Estimates, from a fitted model

Columns: ML-estimated fundamental band gap [electronvolts]; ML-estimated bulk modulus [GPa]; ML-estimated Youngs modulus [gigapascals]; ML-estimated Debye temperature [K]
LuO3 = 4.1 124 141 358
In0.03TePb0.97 = 0.34 40.4 59 167
Ca2MgY6O12 = 5.7 132 180 506
Al0.76In0.24N [P6_3mc] = 4.0 181 259 697
In1.64Cu0.36Se2.05 = 1.0 40.4 44.4 194
CaVDy2Se6 = 0.76 62 70 233
Ti2SN2 = 1.6 181 225 610
NaTm9(Zn2Se9)2 = 2.1 57 62 217
Tb2SnS4.75Se0.25 = 1.6 78 89 289
Ga4Tm2O9 = 4.8 179 228 526
Cr4InNiO8 = 2.6 206 202 534
Al4Sr6B14O33 = 5.6 80 113 510
ReK3O5 = 3.2 33.6 40.8 249
K1.81Cs0.19TeBr6 = 2.1 15.3 18.1 135
Na2Al2GeSe6 = 2.8 22.3 29.4 195
Ni0.48Mg0.52O = 4.0 169 267 733